Rough figures, taken from calculations and perturbed at random

* orthorhombic HfO2 (hafnium oxide) (Pca2_1, #29), defect pair of zirconium replacing hafnium and lanthanum replacing hafnium: approximate HSE06 (remark: the host may rearrange around La_Hf–Zr_Hf(+1)) ε(0/+) − E_v 0.22 eV
* alpha-quartz SiO2, defect pair of nitrogen replacing oxygen and hafnium replacing silicon: approximate HSE06 pair binding energy (positive means attraction) for (Hf_Si-N_O)^• formed from Hf_Si^× + N_O^• 0.55 eV